# Neural-network predictions for real and hypothetical materials (not first-principles results)

a-Ge23S22Se33Te22
functional: ML-r²SCAN+rVV10
remark: a learned potential made the glass
mass density (ρ): 4.1 g/cc

cubic V6RhSi (No. 200)
functional: ML-r2SCAN
estimated VBM–CBM gap: 0.0 eV